amorphous Ge-Si-Se-Ga (32 at.% Si, 17 at.% Se and 7 at.% Ga, balance Ge)
functional: ML-r2SCAN+D3
remark: a learned potential made the glass
estimated gap without tail states: 1.48 eV

amorphous Ge-Te-Si (41 at.% Te and 11 at.% Si, balance Ge)
functional: ML-HSE06
remark: a learned potential made the glass
estimated gap without tail states: 1.35 eV

amorphous SiYON (29.1 at.% Si, 6.4 at.% Y, 58.1 at.% O and 6.5 at.% N)
functional: ML-r2SCAN
remark: a learned potential made the glass
estimated gap with tail states: 4.05 eV

amorphous silicon strontium oxide (Si$_{0.78}$Sr$_{0.22}$O$_{1.78}$)
functional: ML-HSE06
remark: a learned potential made the glass
estimated gap with tail states: 5.42 eV

amorphous Se-Ge-Si-Ga (8 at.% Ge, 8 at.% Si and 3 at.% Ga, balance Se)
functional: ML-HSE06
remark: a learned potential made the glass
estimated gap without tail states: 2.31 eV

amorphous Ge-Se-Sb-Ga-S (26 at.% Se, 18 at.% Sb, 14 at.% Ga and 6 at.% S, balance Ge)
functional: ML-HSE06
remark: a learned potential made the glass
estimated gap without tail states: 1.59 eV

amorphous As-Se-Ge (33 at.% Se and 12 at.% Ge, balance As)
functional: ML-r2SCAN+D3
remark: a learned potential made the glass
estimated gap without tail states: 1.45 eV

amorphous TaAlON (27.2 at.% Ta, 3.4 at.% Al, 62.5 at.% O and 6.9 at.% N)
functional: ML-r2SCAN
remark: a learned potential made the glass
estimated gap with tail states: 3.06 eV